Estimates, from a fitted model

# ML-estimated polycrystalline bulk modulus [gigapascals]; ML-estimated point of fusion [K]; ML-estimated formation enthalpy [eV/atom]
GdRh3C0.1B0.9 = 180 1800 -0.72
BaMnAs2PbO9 = 64 1300 -1.93
Mn3Co = 123 1500 -0.13
K0.01Rb0.99 = 2.46 310 -0.01
KSrP3O9 = 43.9 1200 -2.74
AgGeSeO = 32.6 890 -0.71
Hf10Si7 = 150 2700 -0.86
Zn0.7Fe0.3Se = 57 1400 -0.70
RbRe2O6 = 158 1500 -1.80
Pd0.83Pt0.17 = 210 1800 -0.02
Ag0.08Zn0.92Ni = 142 1300 -0.24
In0.95Pb0.05 [#139] = 40.3 410 -0.03
Ta4H4ClNO6 [#191] = 103 1300 -1.82
Cr2C = 242 1900 -0.16
TiHS = 99 1500 -1.05
Os1.6Pt1.4P = 303 1900 -0.27
C3Ni = 163 1400 0.36
Zn0.17Fe0.83Se = 46.1 1300 -0.46
Ca5P3O9.85F3.15H0.025 = 87 1700 -3.42
LaPd4Si12 = 129 1400 -0.38
In2AsS = 43.3 1100 -0.48
HoCo4P12 = 156 1600 -0.58
Al0.51Ga0.49AsO4 [#20] = 24.4 1100 -2.04
Lu0.06Ho0.94H3 = 86 1400 -0.64